A fitted model's guesses for materials that may not exist:

We ran an ML model of a dielectric-dependent hybrid with spin–orbit coupling on the SrSnO$_3$–BiScO$_3$ heterointerface, (001) orientation, at the in-plane lattice constant of Sr$_{0.5}$Pb$_{0.5}$Sn$_{0.75}$Ti$_{0.25}$O$_3$ (remark: this method failed a lab check) and found that its hole barrier from SrSnO$_3$ into BiScO$_3$ is -1.45 eV.